Q: What does ML-r2SCAN shifted to the HSE06 gap give for O8 Sr1 Ti1 V2 (P-43m)?
A: The lowest photon energy with direct absorption coefficient α_dir ≥ 10 μm⁻¹ is 4.29 eV.

Task: estimate the ML-r2SCAN+U shifted to the HSE06 gap result for NiBa3F9 (Cc).
Answer: lowest photon energy with direct absorption coefficient α_dir ≥ 10 μm⁻¹ 4.05 eV